crystal, space group, case, theory, remark, result
ordered ZnZr0.75Ti0.25O3, "I4mm, tetragonal", "Zn_i diffusion, ion charge: 2, path: the easiest", ML-HSE06 on a learned potential's paths, -, migration energy barrier 0.72 eV
3C-Ag(100)/half-Heusler ZrCoBi(110), -, -, ML-r2SCAN+rVV10 with HSE06 band edges, this method failed a lab check, n-type barrier height 0.65 eV
"amorphous SiO2/HfO2 with an oxide layer of 50% Ca and 50% Yb, at 3.6×10¹⁴ cations/cm²", -, -, ML-DFT (r2SCAN), a learned potential made the glass; this method failed a lab check; the HfO2 is largely crystalline, ΔVth -0.602 V
MgAs4, "P4_12_12, tetragonal", Nb at the As position (NbAs), ML-r2SCAN with HSE06 band edges, further charges may be stable, charge-state transition level (0/1-) referenced to the VBM 1.09 eV
Hf, "P6_3/mmc, hexagonal", single barium impurity atom, ML-DFT (r2SCAN), -, solution enthalpy referenced to the pure solute element 3.07 eV
"face-centered cubic Al(110)/hexagonal BaAgP(0001), coincidence cell 2", -, -, ML-r2SCAN+rVV10 with HSE06 band edges, this method failed a lab check, n-type barrier height 0.89 eV
ZnCuCsF6, "Cm, monoclinic", -, ML-r2SCAN+U, -, formation energy -2.31 eV per atom
largely disordered MoTl in contact with a-Al2O3, -, -, ML-DFT (r2SCAN), a learned potential made the glass; this method failed a lab check, effective metal work function 3.96 eV
P213 CoSi(100) on Pnma MoO3(100), -, -, ML-r2SCAN+rVV10 with HSE06 band edges, this method failed a lab check, n-type barrier height 0.28 eV
tetragonal YSi2(001)/cubic InP(110), -, -, ML-r2SCAN+rVV10, this method failed a lab check, work per unit area to separate the interface into two free surfaces 1.04 J m⁻²
Ca(111) deposited on Si-terminated V3Si(111), -, -, ML-r2SCAN+rVV10, this method failed a lab check, reversible work per unit area to separate the interface into two free surfaces 2.04 J m⁻²
Hg4MgEr3(100) surface, "Im-3m, cubic", -, ML-DFT (r2SCAN), -, workfunction 3.72 eV